Calculated results with some random noise added

When the first-neighbour pair formed by the F-on-C substitution and As on the Si sublattice in 4H-SiC is calculated with approximate HSE06, the (+2/+1) level measured from the valence band maximum is 1.93 eV.

We ran approximate HSE06 on a vacancy on the Ga sublattice in the first coordination shell of Be on the Ga sublattice in β-Ga2O3 (remark: Be_Ga–v_Ga can rearrange into a lower defect) and found that its transition level for -2/-3 relative to the VBM is 1.96 eV.